Machine-learning estimates, not calculations

rhombohedral perovskite LaAlO3, Ga_La-Ni_i complex by surrogate HSE06 -> complex binding energy (positive means attraction) for (Ga_La-Ni_i)^2+ formed from Ga_La^0 + Ni_i^2+ 1.1 eV
4H-SiC (P63mc), interstitial C next to interstitial Mn by estimated HSE06 -> complex binding energy (positive means attraction) for neutral defects 2.73 eV
hexagonal GeO2, Al_Ge-Na_Ge complex by ML-estimated HSE06 -> complex binding energy (positive means attraction) for neutral defects 1.74 eV
alpha-quartz SiO2 (P3221), Nb on Si's site next to interstitial O by ML-estimated HSE06 -> complex binding energy (positive means attraction) for (Nb_Si-O_i)^0 formed from Nb_Si^+ + O_i^- 2.51 eV
zinc-blende GaAs (F-43m, #216), W_Ga-V_Ga complex by ML-estimated HSE06 -> complex binding energy (positive means attraction) for Fermi energy at the valence band edge 1.01 eV
InGaZnO4 (P2/m), Hf on In's site next to Si on Zn's site, an ordered alloy by ML-HSE06 -> complex binding energy (positive means attraction) for (Hf_In-Si_Zn)^3+ formed from Hf_In^+ + Si_Zn^2+ -0.39 eV
theta-Al2O3 (C2/m, #12), Sb_Al-Si_Al complex by ML-HSE06 -> complex binding energy (positive means attraction) for (Sb_Al-Si_Al)^+ formed from Sb_Al^0 + Si_Al^+ 0.26 eV
zircon-type ZrSiO4, Hf_Zr-Sn_Zr complex by ML-predicted HSE06 -> complex binding energy (positive means attraction) for (Hf_Zr-Sn_Zr)^+ formed from Hf_Zr^0 + Sn_Zr^+ -0.02 eV
cubic BAs, Cd_B-Si_As complex by ML-predicted HSE06 -> complex binding energy (positive means attraction) for neutral defects 0.97 eV
zircon-type HfSiO4, Al_Hf-Re_Si complex by ML-HSE06 -> complex binding energy (positive means attraction) for (Al_Hf-Re_Si)^0 formed from Al_Hf^- + Re_Si^+ 0.76 eV
C (Fd-3m, #227), Zn_C-V_C complex by ML-predicted HSE06 -> complex binding energy (positive means attraction) for (Zn_C-V_C)^4- formed from Zn_C^2- + V_C^2- 4.84 eV
monoclinic HfO2 (P21/c), Sc on Hf's site next to Ta on Hf's site by estimated HSE06 -> complex binding energy (positive means attraction) for Fermi level at the host's own trapped hole's level -0.09 eV
cubic CaF2, Si_F-K_i complex by ML-HSE06 -> complex binding energy (positive means attraction) for (Si_F-K_i)^4+ formed from Si_F^3+ + K_i^+ -0.55 eV
molybdenite (MoS2) (P63/mmc, #194), Lu_Mo-N_S complex by ML-predicted HSE06 -> complex binding energy (positive means attraction) for neutral defects 0.63 eV
Hf1 O4 Zr1 (Pc, #7), P_O-Si_Zr complex, ordered mixed crystal by ML-predicted HSE06 -> complex binding energy (positive means attraction) for (P_O-Si_Zr)^- formed from P_O^- + Si_Zr^0 1.39 eV
bixbyite Sc2O3, N on O's site next to Na on Sc's site by ML-HSE06 -> complex binding energy (positive means attraction) for (N_O-Na_Sc)^0 formed from N_O^2+ + Na_Sc^2- 1.67 eV
hexagonal La2O3 (P-3m1), vacancy of O next to interstitial Co by estimated HSE06 -> complex binding energy (positive means attraction) for (V_O-Co_i)^3- formed from V_O^2- + Co_i^- 0.84 eV
diamond-cubic Ge (Fd-3m), interstitial Be next to interstitial H by ML-HSE06 -> complex binding energy (positive means attraction) for Fermi energy at the conduction band edge 1.14 eV
zinc-blende SiGe, Al_Si-Li_Ge complex, ordered mixed crystal by surrogate HSE06 -> complex binding energy (positive means attraction) for (Al_Si-Li_Ge)^0 formed from Al_Si^- + Li_Ge^0 + h⁺ 0.79 eV
2H-WS2 (P63/mmc, #194), In_W-Nb_W complex by ML-predicted HSE06 -> complex binding energy (positive means attraction) for (In_W-Nb_W)^3- formed from In_W^2- + Nb_W^- -1.06 eV
β-Si3N4 (P63/m, #176), V_N-V_N complex by ML-estimated HSE06 -> complex binding energy (positive means attraction) for Fermi energy at the valence band edge -2.07 eV
zinc-blende ZnS, Zr_Zn-Na_i complex by ML-HSE06 -> complex binding energy (positive means attraction) for (Zr_Zn-Na_i)^+ formed from Zr_Zn^0 + Na_i^+ 0.26 eV
zinc-blende InP, Ge_In-Nb_In complex by ML-estimated HSE06 -> complex binding energy (positive means attraction) for neutral defects 0.03 eV
wurtzite GaN, Hf_Ga-H_i complex by ML-HSE06 -> complex binding energy (positive means attraction) for Fermi energy at the conduction band edge 1.19 eV